{"formula": "LaTiPO", "sg": "P4/nmm", "xc": "ML-r2SCAN meta-GGA", "ε_2^inter(1.25 eV)": 3.32}
{"formula": "tetragonal Ni4 Sb1 Sn3 Y2", "sg": "P-4m2", "xc": "ML-r2SCAN meta-GGA", "ε_2^inter(1.25 eV)": 17.3}
{"formula": "SrPt4Cu3", "sg": "I4/mmm", "xc": "ML-r2SCAN meta-GGA", "ε_2^inter(1.25 eV)": 32.4}
{"formula": "monoclinic Ga3 P1 Sn4 Ti6", "sg": "P2/m", "xc": "ML-r2SCAN meta-GGA", "ε_2^inter(1.25 eV)": 28.8}
{"formula": "triclinic Au3 Pd2 Pt2", "sg": "P-1", "xc": "ML-r2SCAN meta-GGA", "ε_2^inter(1.25 eV)": 36.5}
{"formula": "rhombohedral K1 S2 Th1", "sg": "R-3m", "xc": "ML-r2SCAN meta-GGA", "ε_2^inter(1.25 eV)": 1.33}
{"formula": "Zr9V3P8", "sg": "P4/mmm", "xc": "ML-r2SCAN meta-GGA", "ε_2^inter(1.25 eV)": 33.1}
{"formula": "orthorhombic Al3 Ca2 Mg1 N3 Sc6", "sg": "Imm2", "xc": "ML-r2SCAN meta-GGA", "ε_2^inter(1.25 eV)": 18.5}
{"formula": "orthorhombic Cu2 In9 La3", "sg": "Immm", "xc": "ML-r2SCAN meta-GGA", "ε_2^inter(1.25 eV)": 35.6}
{"formula": "monoclinic Mg1 Pt2 Zn3", "sg": "P21/m", "xc": "ML-r2SCAN meta-GGA", "ε_2^inter(1.25 eV)": 30.1}
{"formula": "tetragonal Bi12 Sc1", "sg": "I4/mmm", "xc": "ML-r2SCAN meta-GGA", "ε_2^inter(1.25 eV)": 51.9}
{"formula": "tetragonal Ge1 La3 Zn2", "sg": "P4/mmm", "xc": "ML-r2SCAN meta-GGA", "ε_2^inter(1.25 eV)": 34.9}
{"formula": "tetragonal As2 Ba1 Ni1 Ru1", "sg": "I-4m2", "xc": "ML-r2SCAN meta-GGA", "ε_2^inter(1.25 eV)": 15.4}
{"formula": "Be5In12Ag2Ir5", "sg": "C2/m", "xc": "ML-r2SCAN meta-GGA", "ε_2^inter(1.25 eV)": 28.9}
{"formula": "Mg3Au6Zn", "sg": "P4/mmm", "xc": "ML-r2SCAN meta-GGA", "ε_2^inter(1.25 eV)": 23.0}
{"formula": "Ca5Ni2Zn5", "sg": "C2/m", "xc": "ML-r2SCAN meta-GGA", "ε_2^inter(1.25 eV)": 19.3}